Learned estimates of DFT results for possibly hypothetical materials (not simulated directly):

compound  symmetry  method  remark  result
Nd₉Ti₆NbIr₃Rh₅  I4/mmm  ML-DFT-r2SCAN  4f levels left out  estimated bandgap 0.00 eV
(101̄)-oriented Sb₂S₃ surface  P2₁/m  an ML model of the study of adsorption in HSE06 (starting from r2SCAN's structures)  -  energy of adsorption of CO from the Heyd–Scuseria–Ernzerhof (HSE06) functional -0.02 eV